Estimated by a model fitted to DFT

Interstitial C next to interstitial vanadium (V, which isn't a vacancy) in diamond cubic Si (Fd-3m) was studied in estimated HSE, where its binding energy (positive if they attract) (C_i(0) + vanadium_i(0) → C_i–vanadium_i(0)) equals 2.29 eV. The Li–Ni complex (Liᵢ–Ni(Hf)) in o-hafnia (Pca2₁) was studied in ML-estimated HSE, where its binding energy (positive if they attract) (Ni_Hf(0) + Li_i(+1) → Ni_Hf–Li_i(+1)) equals 0.63 eV. P on Si's site next to Se on Si's site in zinc-blende SiGe (F-43m) (an ordered alloy) was studied in surrogate HSE, where its binding energy (positive if they attract) (P_Si(+1) + Se_Si(0) + e⁻ → P_Si–Se_Si(0)) equals 0.27 eV. The Cu–Mo complex (Cuᵢ–Mo(Al)) in θ-aluminum oxide was studied in estimated HSE, where its binding energy (positive if they attract) (between neutral defects) equals 2.01 eV. Within estimated HSE, the Si–O complex (Si(N)–O(N)) in gallium nitride (GaN) is found to have a binding energy (positive if they attract) (between neutral defects) of 2.26 eV. Within ML-HSE, vanadium replacing Si neighboring Al replacing C in 4H-silicon carbide (P6₃mc) is found to have a binding energy (positive if they attract) (Al_C(-1) + vanadium_Si(0) → Al_C–vanadium_Si(-1)) of 0.65 eV. The Fe–Mg complex (Feᵢ–Mg(Si)) in alpha-quartz silica (P3₂21) was studied in ML-HSE, where its binding energy (positive if they attract) (Fermi level at the conduction band's bottom) equals 0.43 eV. Within estimated HSE, the Li–C complex (Li(B)–C(N)) in boron nitride (BN) (F-43m) is found to have a binding energy (positive if they attract) (between neutral defects) of 1.48 eV. Within ML-HSE, K on Ge's site next to interstitial Co in alpha-quartz GeO2 (P3121) is found to have a binding energy (positive if they attract) (Fermi level at the host's own trapped hole's level) of -0.49 eV. Al on La's site next to Zr on Al's site in rhombohedral LaAlO3 (R-3c) was studied in ML-predicted HSE, where its binding energy (positive if they attract) (Fermi level at the valence band's top) equals 0.14 eV. Within estimated HSE, the Ta–Mn complex (Ta(Ga)–Mn(Ga)) in gallium arsenide (GaAs) is found to have a binding energy (positive if they attract) (Mn_Ga(-1) + Ta_Ga(+2) → Mn_Ga–Ta_Ga(+1)) of 0.68 eV. The Fe–Cr complex (Feᵢ–Crᵢ) in hexagonal lanthana was studied in ML-predicted HSE, where its binding energy (positive if they attract) (Cr_i(-1) + Fe_i(-2) → Cr_i–Fe_i(-3)) equals 0.46 eV.